Formula  Space group  System  Method  Remark  Result
Cu2BeSiSe4  I-42m  P on Si's site, in the growth that favours it most  ML-r2SCAN with HSE06 band edges  further charges may be stable  midgap formation energy 2.09 eV
TaPtCu  Pmma  -  ML-r2SCAN  -  bulk resistivity at room temperature 19.7 μΩ cm
P63/mmc titanium (10-10)/Pnma strontium zinc oxide (001)  -  -  ML-r2SCAN+rVV10 with HSE06 band edges  this method failed a lab check  n-type Schottky barrier 0.40 eV
amorphous As–Te (53 at.% As and 47 at.% Te)  -  -  ML-r2SCAN+D3  a learned potential made the glass  formation energy per atom 0.12 eV/atom